ML estimates (not first-principles results)

[an ML model of a dielectric-dependent hybrid with spin–orbit coupling] CaHfO3/SrTiO3 on GdScO3(001) (remark: this method failed a lab check): hole barrier from the first layer into the second = -0.7 eV
[ML-r2SCAN+rVV10 with HSE06 band edges] cubic Au(111) deposited on hexagonal MnTe(10-10) (remark: this method failed a lab check): electron barrier = 0.8 eV
[ML-DFT (r2SCAN)] BaCa3Ga2NiAg2 in P1, (100) face: work function = 2.6 eV
[an ML model of the study of adsorption in HSE06 (starting from r2SCAN+rVV10's structures)] InGa7O12 in P-1, (110) face: adsorption energy of S by HSE06 = 1.4 eV
[ML-r2SCAN+rVV10] Ac3SnSe2 in P-3m1, (10-14) face: work function = 2.9 eV
[ML-r2SCAN with HSE06's shift] Ga45P9Se15S31 glass (remark: a learned potential made the glass; this method failed a lab check): predicted Tauc gap = 2.0 eV
[ML-r2SCAN+rVV10] cubic PdGa(100)/orthorhombic AuSn4(001) (remark: this method failed a lab check): work of separation = 1.5 J/m²
[ML-DFT (r2SCAN)] HfGa3Ni7Pd15Au18 in P-3m1, (0001) face: work function = 5.1 eV
[ML-DFT (r2SCAN)] lanthanum diarsenide (LaAs2) in Pnma: plasma frequency = 1.5 eV
[ML-r2SCAN with HSE06 band edges] Zn2P2S7 in C2/c, substitutional Ge impurity at the P site (GeP) (remark: further charges may be stable): transition level above valence band (0/-1) = 0.8 eV
[ML-r2SCAN+rVV10] Ac2ScBiS4O2 in P-1: formation energy = -2.5 eV/atom
[ML-r2SCAN+rVV10] hexagonal ZnS(10-10) [4H polytype]/rhombohedral BaNiF6(11-20) (remark: this method failed a lab check): work of separation = 0.6 J/m²